# A fitted model's guesses for possibly hypothetical materials

formula	symmetry	method	remark	result
LaPdPtZn	P3̄m1, no. 164	ML-DFT-r2SCAN	-	imaginary part of the dielectric constant due to interband transitions at 0.5 eV 85
Sc₆Pd₅Ir	Cmmm, no. 65	ML-DFT-r2SCAN	-	imaginary part of the dielectric constant due to interband transitions at 1.25 eV 10.6
BaNi4Sn	Cmmm	ML-DFT-r2SCAN	-	absorption cross section per unit volume of a small sphere in water from 400 to 700 nm 22.4 μm²/μm³
BiHgO₂I	P4mm, no. 99	ML-r2SCAN+SOC	-	conduction-band spin splitting 20.4 meV
Y₂IrO₆	P2₁/c, no. 14	ML-DFT-r2SCAN	-	vibrational free energy at 298 K 36 meV atom⁻¹
C(0001) [P6₃/mmc] on top of Al₅Cl₉(112̄0) [R3̄c]	-	ML-r2SCAN+rVV10 with HSE06 band edges	this method failed a lab check	φ_Bp 3.17 eV
Rh3PdPtRu3	P4mm	ML-DFT (LDA)	-	maximum on-site magnetic moment 0.355 μ_B
AsAlSe	P2₁/m, no. 11	ML-r2SCAN+rVV10	-	vibrational energy at 0 K 37.2 meV atom⁻¹